Estimated by a model fitted to DFT

Formula & Method & Remark & Work of separation W$_{sep}$ [J m⁻²] \\
\hline
PtCoO$_{2}$ (01$\bar{1}$2)/LaGa$_{2}$ (10$\bar{1}$2) interface & ML-estimated r2SCAN+rVV10 & - & 2.33 \\
Pt (001)/M′-fergusonite-type YTaO$_{4}$ ($\bar{1}$11) & ML-estimated r2SCAN+rVV10 & this method failed a lab check: a work of adhesion's change between two substrates & 1.07 \\
Pmmn TaNi3(100) on R-3m Bi4Te3(10-14) & ML-estimated r2SCAN+rVV10 & this method failed a lab check: work of separation & 2.39 \\
Fd-3m LaRu2(110) on F-43m GaAs(110) & ML-estimated r2SCAN+rVV10 & this method failed a lab check: work of separation & 2.37 \\